Estimates, from a fitted model

Columns: ML-estimated formation enthalpy per atom [eV/atom]; ML-estimated melting point [K]; ML-estimated average volume per atom [Å³]
AlSr | -0.24 1124 32
Zr₃Cd₅F₂₂ | -3.19 1081 13.1
IrCr₂ | -0.10 2076 12.8
Hg₂Ag₆ | -0.02 949 17.8
C₅O₆ | -0.70 256 13.3
HfK₂Cl₆ | -2.27 1015 28
Ba₃As₄ | -1.10 1427 32
Cu₂AlSe₂ | -0.57 1264 18.9
Tl₂Zr₃Cl₁₄ | -1.91 705 29
GeCl₂ (P3̄m1, no. 164) | -0.90 422 26
GdSBr | -2.30 1475 28
GaNbBa₄O₈ (Cmmm, no. 65) | -3.01 1853 15.8
ZrBi2 | -0.46 1369 26
CrTi₇ | 0.02 1564 16.8
HoB₆ (Pm3̄m, no. 221) | -0.44 2696 9.7
NbPrO₄ | -3.39 1984 13.6